# Learned estimates of DFT results for materials that may not exist (not calculations)

With ML-DD-r²SCANH, we obtain for triclinic Na8V2IO8F in No. 2 an estimated electronic band gap of 6.08 eV.

Calculations on monoclinic Mn6In6Fe4O27 in No. 5 with ML-HSE06 yield an estimated electronic band gap of 2.78 eV.

Calculations on Cs2Y2SnS6 in C2/m with ML-HSE06 yield an estimated electronic band gap of 2.39 eV.

Calculations on tetragonal ZrMnAl2O8 in No. 109 with ML-HSE06 yield an estimated electronic band gap of 0.43 eV.